# Approximate values from a learned model for real and hypothetical materials (not simulated directly)

NiBe2AlO4 [P-3m1], (10-10) surface / ML-r²SCAN+U / VBM depth below vacuum: 4.29 eV